{"compound": "tetragonal Ba8ZrTi7O24", "space_group": "I4mm, #107", "method": "ML-DFT (r2SCAN)", "hole mass [m_e]": 1.69}